# Learned estimates of DFT results for known or invented materials (not calculations)

[ML-r2SCAN] orthorhombic RhHf3Si3 in Cmcm, #63: cohesive energy Ec including the spin-orbit interaction = 6.30 eV per atom